These calculated values have been blurred a little, so none is exact.

Approximate r²SCAN ΔE_seg (GaN bulk → interface) for Bi incorporated on the N sublattice at the AlN-on-GaN(0001) interface (0.71×10¹⁴ atoms/cm²): -0.08 eV.
Next is the fluorine-carbon pair (F_i–C_Si) in 4H-silicon carbide (remark: the host may rearrange around C_Si–F_i(0); C_Si–F_i can rearrange into a lower defect), where approximate HSE puts the metastable E_CBM - E(0/−1) at 1.54 eV.
According to approximate r²SCAN, the ΔE_seg (GaAs bulk → interface) for Zn incorporated on Al or Ga sites at the Al0.5Ga0.5As/GaAs(001) heterojunction interface (0.78×10¹⁴ atoms/cm²) equals about -0.04 eV.
Within the approximate r²SCAN approximation, the complex binding energy (positive = bound) for Vac_W^0 + Vac_W^0 -> (Vac_W-Vac_W)^0 for the vacancy-vacancy pair (VW–VW) in 2H-tungsten diselenide takes the value 1.99 eV.
If you need the barrier to long-range migration in three dimensions for diffusion of interstitial titanium in bixbyite scandium oxide (+4 charge state) (remark: r2SCAN's barrier changed by -0.44 eV from the smaller supercell to the larger, so it may not be converged in the cell's size; In r2SCAN a form with the displaced host atom further from the guest, or the host further rearranged, lies up to 0.1 eV below the lowest compact form), approximate HSE gives about 2.2 eV.
